compound, space group, theory, result
Fr3Cd2PbBr9, P-3m1, ML-r2SCAN+rVV10 shifted to the HSE06 gap, lowest photon energy with direct absorption coefficient α_dir ≥ 1 μm⁻¹ 3.33 eV
Cu4Sn5, I4/mmm, ML-r2SCAN meta-GGA, reflectivity for light of wavelength 633 nm 79.6 %